Calculated results with some random noise added

SiC (F-43m), 0 state of interstitially diffusing Ni, 3C by approximate r2SCAN → migration barrier (in all three dimensions) 2.26 eV